Approximate values: calculated results with some random noise added.

System: interstitial F at the Si/Si₀.₇₅Ge₀.₂₅(001) interface (1.66×10¹⁴ cm⁻²) (remark: the alloy is an ordered stand-in); functional: approximate DFT (r2SCAN); segregation energy (from the interior of Si): about 0.01 eV.
The approximate DFT (r2SCAN) data give the segregation energy (from the interior of Si0.5Ge0.5) for In in place of Ge or Si at the interface of Si0.5Ge0.5 on Si(110) (1.19×10¹⁴ per cm²) (remark: the alloy is an ordered stand-in) as 0.08 eV.
Note that the approximate DFT (r2SCAN) segregation energy (from the interior of InP) for Te substituting for As or P at the In₀.₅Al₀.₅As/InP(001) interface (0.72×10¹⁴ cm⁻²) is 0.1 eV.
This section concerns interstitial fluorine at the interface of germanium grown on (111)-oriented silicon (1.95×10¹⁴ cm⁻²) (remark: another sort of site lies lower), whose segregation energy (from the interior of Si) in approximate hybrid DFT (HSE06) is about 0.15 eV.
As for the In₀.₂₅Ga₀.₇₅N/GaN(0001) heterostructure with an interfacial N atom replaced by As (2.85×10¹⁴ cm⁻²), the segregation energy (from the interior of GaN) with approximate hybrid DFT (HSE06) comes out at about -0.44 eV.
Going by approximate hybrid DFT (HSE06), the segregation energy (from the interior of Si) for the Si₀.₅Ge₀.₅/Si(001) heterostructure with an interfacial Ge or Si atom replaced by S (1.69×10¹⁴ cm⁻²) (remark: the alloy is an ordered stand-in) should be -0.05 eV.
Approximate hybrid DFT (HSE06) segregation energy (from the interior of In0.25Ga0.75As) for the In₀.₂₅Ga₀.₇₅As/GaAs(001) heterostructure with an interfacial As atom replaced by Bi (1.56×10¹⁴ cm⁻²): -0.02 eV.
This section concerns S substituting for As or P at the In₀.₅Ga₀.₅P/GaAs(001) interface (1.56×10¹⁴ cm⁻²), whose segregation energy (from the interior of GaAs) in approximate DFT (r2SCAN) is about -0.2 eV.
The segregation energy (from the interior of In0.5Ga0.5P) obtained with approximate hybrid DFT (HSE06) for Zn_Al, Zn_Ga or Zn_In at the In₀.₅Al₀.₅P/In₀.₅Ga₀.₅P(001) interface (1.55×10¹⁴ cm⁻²) is 0.09 eV.
Our approximate hybrid DFT (HSE06) estimate of the segregation energy (from the interior of In0.25Ga0.75N) for Cl_i at the In₀.₂₅Ga₀.₇₅N/GaN(0001) heterointerface (2.85×10¹⁴ cm⁻²) is -0.25 eV.
The segregation energy (from the interior of Al0.5Ga0.5As) that approximate hybrid DFT (HSE06) assigns to Zn substituting for Al or Ga at the Al₀.₅Ga₀.₅As/GaAs(001) interface (1.56×10¹⁴ cm⁻²) is about -0.1 eV.
With approximate hybrid DFT (HSE06), the segregation energy (from the interior of Si0.75Ge0.25) for Pb in place of Ge or Si at the interface of Si0.75Ge0.25 on Si(110) (1.19×10¹⁴ per cm²) (remark: the alloy is an ordered stand-in) is about -0.08 eV.
For Al in place of Ga or In at the interface of In0.5Ga0.5P on GaAs(001) (0.78×10¹⁴ per cm²), the segregation energy (from the interior of In0.5Ga0.5P) at the approximate DFT (r2SCAN) level of theory is 0.03 eV.
The approximate DFT (r2SCAN) segregation energy (from the interior of In0.5Al0.5As) for Cd_Al, Cd_Ga or Cd_In at the In₀.₅Al₀.₅As/In₀.₅Ga₀.₅As(001) interface (1.44×10¹⁴ cm⁻²) is about -0.05 eV.
The approximate DFT (r2SCAN) segregation energy (from the interior of In0.5Al0.5P) for Be in place of Al, Ga or In at the interface of In0.5Al0.5P on In0.5Ga0.5P(001) (1.55×10¹⁴ per cm²) is -0.2 eV.
For Mg substituting for Al or Ga at the Al₀.₂₅Ga₀.₇₅N/GaN(0001) interface (2.85×10¹⁴ cm⁻²), the segregation energy (from the interior of GaN) expected from approximate hybrid DFT (HSE06) is 0.01 eV.
If approximate DFT (r2SCAN) is used for Li as an interstitial at the interface of Ge on Si(110) (1.59×10¹⁴ per cm²), the resulting segregation energy (from the interior of Ge) is -0.05 eV.
For a system consisting of the Si₀.₅Ge₀.₅/Si(110) heterostructure with an interfacial Ge or Si atom replaced by Zn (0.6×10¹⁴ cm⁻²) (remark: the alloy is an ordered stand-in), the approximate DFT (r2SCAN) segregation energy (from the interior of Si) is -0.52 eV.
